* a-Al₂O₃ with a crystalline Zr₃AlC₄ metal gate: ML-DFT-r2SCAN (remark: a learned potential made the glass; this method failed a lab check) EWF 3.54 eV